{"compound": "ZnCoS2", "space_group": "Pmc21", "system": "(010) surface", "method": "ML-DFT (r2SCAN)", "surface formation energy [J/m2]": 0.56}